Rough figures, taken from calculations and perturbed at random.

We report the approximate hybrid DFT (HSE06) migration barrier in the (0 0 1) plane for interstitial Co diffusion in tungsten disulfide (P63/mmc, No. 194, bulk 2H, 1+ charge state, unpaired electrons: 2) as 0.26 eV.
The approximate DFT (r2SCAN) data give the barrier to long-range migration in three dimensions for Ge migration by the interstitial mechanism in Cu2O (Pn-3m, cuprite, charge 0) (remark: The lowest form's or the saddle's largest moves, in the smaller cell and then in HSE06, add up to over 0.8 Å, so HSE06's value is less sure) as about 0.73 eV.
System: interstitial Ru diffusion in yttrium oxyfluoride (R-3m, No. 166, rhombohedral, 1+ charge state, unpaired electrons: 1) (remark: The lowest form's or the saddle's largest moves, in the smaller cell and then in HSE06, add up to over 0.8 Å, so HSE06's value is less sure); functional: approximate hybrid DFT (HSE06); migration barrier in the (0 0 1) plane: about 3.4 eV.
The predicted migration energy barrier along the [0 1 0] direction for interstitial Mn diffusion in gallium oxide (C2/m, No. 12, β-phase, 3+ charge state, unpaired electrons: 4), using approximate DFT (r2SCAN), is 0.1 eV.
Entry for interstitial Sb diffusion in cuprous oxide (Pn-3m, No. 224, cuprite, 1+ charge state) (remark: The lowest form's or the saddle's largest moves, in the smaller cell and then in HSE06, add up to over 0.8 Å, so HSE06's value is less sure; In HSE06, in the smaller cell, the end of a hop relaxed to below the form that HSE06's barrier counts from, so that barrier may be too low by about 0.2 eV): approximate DFT (r2SCAN) barrier to long-range migration in three dimensions = 0.20 eV.
In this work, the migration energy barrier along the [0 0 1] direction for interstitial Al diffusion in disilicon dinitride oxide (Cmc21, No. 36, orthorhombic, 3+ charge state) at the approximate hybrid DFT (HSE06) level is about 1.1 eV.
Approximate hybrid DFT (HSE06) | interstitial Ge diffusion in tungsten disulfide (P63/mmc, No. 194, bulk 2H, 2+ charge state) (remark: r2SCAN's barrier changed by -0.18 eV from the smaller supercell to the larger, so it may not be converged in the cell's size) | migration barrier in the (0 0 1) plane | about 1.50 eV
